Estimates for ideal, clean interfaces

compound, functional, remark, result
Re(0001) on GeO2(101) (rutile structure), ML-r²SCAN+rVV10, this method failed a lab check: a work of adhesion's change between two substrates, separation work 2.2 J m-2
F-43m GaAs(100) on Pnma Na2S5(110), ML-r²SCAN+rVV10, -, ideal work of separation (W_sep) 0.68 J m-2
I4/m Hf5Te4(110) on R-3m NaInS2(10-14), ML-r²SCAN+rVV10, this method failed a lab check: work of separation, ideal work of separation (W_sep) 0.95 J m-2
ZrRu(110) [Pm-3m] with a PtSn2(111) [Fm-3m] overlayer, ML-r²SCAN+rVV10, -, ideal work of separation (W_sep) 2.44 J m-2
interface between CuZn(110) and β-NaFeO2-type LiGaO2(010), ML-r²SCAN+rVV10, this method failed a lab check: a work of adhesion's change between two substrates, separation work 1.23 J m-2
interface between Ce(001) and lithiophosphate-type Li3PO4(110), ML-r²SCAN+rVV10, this method failed a lab check: a work of adhesion's change between two substrates, separation work 0.71 J m-2
P4/nmm TaMoN(001) on F-43m BN(111)B, ML-r²SCAN+rVV10, this method failed a lab check: work of separation, ideal work of separation (W_sep) 1.46 J m-2
Ac2O3(01-11) [P-3m1] with a V2O5(001) [P2_1/m] overlayer, ML-r²SCAN+rVV10, -, ideal work of separation (W_sep) 1.56 J m-2
TaN(100) [Fm-3m] with a LuPd(100) [Pm-3m] overlayer, ML-r²SCAN+rVV10, -, ideal work of separation (W_sep) 2.58 J m-2
interface between Sr(001) and α-MoB-type WB(110), ML-r²SCAN+rVV10, "this method has passed no lab check, and failed one on pairs that react", separation work 1.94 J m-2
AlGaAs2(100) [P-4m2] [zincblende (110)] with a BaNb4O6(001) [P4/mmm] overlayer, ML-r²SCAN+rVV10, this method failed a lab check: work of separation, ideal work of separation (W_sep) 0.7 J m-2
MgB2(10-10) [P6/mmm] with a Cu(100) [Fm-3m] overlayer, ML-r²SCAN+rVV10, -, ideal work of separation (W_sep) 3.32 J m-2
SnNb2O6(100) [C2/c] with a TiSi2(001) [Cmcm] overlayer, ML-r²SCAN+rVV10, this method failed a lab check: work of separation, ideal work of separation (W_sep) 0.46 J m-2
YNiSb(100) [F-43m] with a TiN(100) [Fm-3m] overlayer, ML-r²SCAN+rVV10, this method failed a lab check: work of separation, ideal work of separation (W_sep) 1.52 J m-2
I-4 Ni3P(110) on Pm-3m Ti3AlC(100), ML-r²SCAN+rVV10, -, ideal work of separation (W_sep) 3.84 J m-2
Pm-3m TbZn(111) on P-3m1 SrMg2As2(10-11), ML-r²SCAN+rVV10, this method failed a lab check: work of separation, ideal work of separation (W_sep) 1.41 J m-2
Th2N2Te(101) [I4/mmm] with a ZrC(100) [Fm-3m] overlayer, ML-r²SCAN+rVV10, this method failed a lab check: work of separation, ideal work of separation (W_sep) 1.02 J m-2
TiRu(100) [Pm-3m] with a ScAl3(100) [Pm-3m] overlayer, ML-r²SCAN+rVV10, -, ideal work of separation (W_sep) 5.04 J m-2
Al(001) on Al-ended LiAlO2(101) (γ-LiAlO2 structure), ML-r²SCAN+rVV10, this method failed a lab check: a work of adhesion's change between two substrates, separation work 1.3 J m-2
Ti3InN(100) [Pm-3m] with a TaTe4(100) [P4/mcc] overlayer, ML-r²SCAN+rVV10, -, ideal work of separation (W_sep) 2.15 J m-2
IrSi(010) [Pnma] with a Mg(0001) [P6_3/mmc] overlayer, ML-r²SCAN+rVV10, -, ideal work of separation (W_sep) 2.93 J m-2
ZnSe(110) [F-43m] with a Gd2BiO2(101) [I4/mmm] overlayer, ML-r²SCAN+rVV10, this method failed a lab check: work of separation, ideal work of separation (W_sep) 0.61 J m-2
interface between CuZn(110) and scheelite-type SrMoO4(112), ML-r²SCAN+rVV10, this method failed a lab check: a work of adhesion's change between two substrates, separation work 0.62 J m-2
Pt2Si3(0001) [P6_3/mmc] with a Ta(110) [Im-3m] overlayer, ML-r²SCAN+rVV10, -, ideal work of separation (W_sep) 3.9 J m-2
I4/mmm BaO2(110) on F-43m ZnTe(111)B, ML-r²SCAN+rVV10, -, ideal work of separation (W_sep) 0.49 J m-2
CuAu(101) [P4/mmm] with a W2C(010) [Pbcn] overlayer, ML-r²SCAN+rVV10, -, ideal work of separation (W_sep) 3.59 J m-2
MgTiO3(0001) [R-3] with a Na(111) [Im-3m] overlayer, ML-r²SCAN+rVV10, this method failed a lab check: work of separation, ideal work of separation (W_sep) 1.08 J m-2
Au(001) on C(001) (diamond structure), ML-r²SCAN+rVV10, this method failed its lab check, separation work 2.25 J m-2
NbIr(101) [P4/mmm] with a WC(10-11) [P-6m2] overlayer, ML-r²SCAN+rVV10, -, ideal work of separation (W_sep) 4.48 J m-2
Pm-3m SrTl(111) on P63/mmc Zr3Al3C5(0001), ML-r²SCAN+rVV10, -, ideal work of separation (W_sep) 1.69 J m-2
InSe(0001) [R3m] with a NdZn(110) [Pm-3m] overlayer, ML-r²SCAN+rVV10, this method failed a lab check: work of separation, ideal work of separation (W_sep) 1.14 J m-2
R3m NiS(11-20) on Im-3m W(111), ML-r²SCAN+rVV10, -, ideal work of separation (W_sep) 3.5 J m-2